Machine-learning estimates for materials that may not exist (not calculations).

Q: What does ML-r2SCAN+rVV10 give for cubic SrS(100) with a cubic Ba3SnO(100) overlayer, fit 2 (remark: this method failed a lab check)?
A: The work of separation (WoS) is 0.61 J/m^2.